ML-r²SCAN+rVV10 gives R-3c Cr2O3(0001) on R-3 BiI3(0001) (remark: this method failed a lab check) an interface separation energy of 0.38 J/m2.
ML-r²SCAN+rVV10 gives a film of hexagonal cadmium sulfide (11-20) on cubic copper(111) (remark: this method failed a lab check) an interface separation energy of 1.41 J/m2.
ML-r²SCAN+rVV10 gives a film of hexagonal tungsten disulfide (0001) on cubic aluminum antimonide (100) (remark: this method failed a lab check) an interface separation energy of 0.26 J/m2.
ML-r²SCAN+rVV10 gives a film of tetragonal indium(110) on tetragonal yttrium disilicide (001) (remark: this method failed a lab check) an interface separation energy of 1.23 J/m2.
ML-r²SCAN+rVV10 gives P63/mmc PdTe(10-11) on R-3c TeO3(01-12) (remark: this method failed a lab check) an interface separation energy of 1.60 J/m2.
ML-r²SCAN+rVV10 gives a film of hexagonal tungsten carbide (10-10) on tetragonal tungsten monoboride (001) (remark: this method failed a lab check) an interface separation energy of 4.85 J/m2.
ML-r²SCAN+rVV10 predicts that a film of tetragonal magnesium germanium phosphide (100) on cubic hafnium nitride (100) (remark: this method failed a lab check) has an interface separation energy of 1.80 J/m2.
ML-r²SCAN+rVV10 gives a film of cubic SrPd2(100) on rhombohedral Bi2GeTe4(0001) (remark: this method failed a lab check) an interface separation energy of 1.45 J/m2.
ML-r²SCAN+rVV10 predicts that a film of cubic aluminum(111) on tetragonal magnesium fluoride (110) (remark: this method failed a lab check) has an interface separation energy of 0.38 J/m2.
ML-r²SCAN+rVV10 predicts that P-6m2 MoP(10-11) on C2/c CaAl4O7(100), fit 2 (remark: this method failed a lab check) has an interface separation energy of 0.93 J/m2.
ML-r²SCAN+rVV10 predicts that a film of cubic silver chloride (110) on hexagonal potassium phosphide (10-11), coincidence cell 2 (remark: this method failed a lab check) has an interface separation energy of 1.21 J/m2.
ML-r²SCAN+rVV10 gives Fd-3m ScNi2(111) on I41/a BaAu2O4(112) (remark: this method failed a lab check) an interface separation energy of 5.97 J/m2.
ML-r²SCAN+rVV10 predicts that Fm-3m LaSb(100) on P-4m2 InGaSb2(001) [zincblende (100)] (remark: this method failed a lab check) has an interface separation energy of 0.93 J/m2.
ML-r²SCAN+rVV10 predicts that a film of cubic rubidium hexachloroplatinate (111) on orthorhombic zinc monoarsenide (010) (remark: this method failed a lab check) has an interface separation energy of 0.31 J/m2.
ML-r²SCAN+rVV10 gives a film of rhombohedral cesium oxide (0001) on indium monoselenide (0001) [P63/mmc] (remark: this method failed a lab check) an interface separation energy of 0.35 J/m2.
ML-r²SCAN+rVV10 gives a film of monoclinic CuAl(001) on tetragonal copper aluminum ditelluride (001) (remark: this method failed a lab check) an interface separation energy of 1.45 J/m2.
ML-r²SCAN+rVV10 gives a film of cubic aluminum(100) on monoclinic molybdenum ditelluride (001) (remark: this method failed a lab check) an interface separation energy of 0.57 J/m2.
ML-r²SCAN+rVV10 predicts that Fm-3m Pd(111) on I4/mmm Ba2ZrO4(001) (remark: this method failed a lab check) has an interface separation energy of 1.14 J/m2.
ML-r²SCAN+rVV10 predicts that Pmmn Cu3Sn(001) on Fm-3m TiC(100) (remark: this method failed a lab check) has an interface separation energy of 1.72 J/m2.
ML-r²SCAN+rVV10 predicts that a film of cubic aluminum(111) on rhombohedral nickel chloride (0001) (remark: this method failed a lab check) has an interface separation energy of 0.31 J/m2.
ML-r²SCAN+rVV10 gives a film of orthorhombic Gd3NbO7(010) on cubic silicon(111) (remark: this method failed a lab check) an interface separation energy of 1.68 J/m2.
ML-r²SCAN+rVV10 predicts that a film of orthorhombic iron diphosphide (010) on monoclinic HZO(102) [ferroelectric hafnia (210)] (remark: this method failed a lab check) has an interface separation energy of 1.06 J/m2.
ML-r²SCAN+rVV10 gives Pm-3n W(110) on Pna21 BeSiN2(010), fit 3 (remark: this method failed a lab check) an interface separation energy of 3.29 J/m2.
ML-r²SCAN+rVV10 gives P-1 Nb2Se9(001) on I41/amd HfSiO4(110) (remark: this method failed a lab check) an interface separation energy of 0.32 J/m2.
ML-r²SCAN+rVV10 predicts that a film of orthorhombic bismuth metasilicate (100) on orthorhombic scandium monogermanide (010) (remark: this method failed a lab check) has an interface separation energy of 2.59 J/m2.
ML-r²SCAN+rVV10 predicts that a film of rhombohedral KHoS2(0001) on orthorhombic Ti9Se2(010) (remark: this method failed a lab check) has an interface separation energy of 0.31 J/m2.
ML-r²SCAN+rVV10 predicts that Ima2 Ba2In2O5(100) on Fm-3m Ag(100) (remark: this method failed a lab check) has an interface separation energy of 1.64 J/m2.
ML-r²SCAN+rVV10 predicts that a film of cubic gallium phosphide (110) on tetragonal lanthanum oxybromide (001) (remark: this method failed a lab check) has an interface separation energy of 0.20 J/m2.
ML-r²SCAN+rVV10 predicts that a film of hexagonal beryllium oxide (11-20) on orthorhombic zinc orthostannate (010) [spinel (110)] (remark: this method failed a lab check) has an interface separation energy of 1.52 J/m2.
ML-r²SCAN+rVV10 gives Pm-3m HoTl(110) on Pnma GeS(100) (remark: this method failed a lab check) an interface separation energy of 1.33 J/m2.
ML-r²SCAN+rVV10 predicts that a film of cubic gallium arsenide (100) on cubic gallium phosphide (100), coincidence cell 2 (remark: this method failed a lab check) has an interface separation energy of 3.00 J/m2.
ML-r²SCAN+rVV10 gives a film of orthorhombic Fe3Al2Si4(010) on orthorhombic beryllium silicon nitride (010) (remark: this method failed a lab check) an interface separation energy of 2.54 J/m2.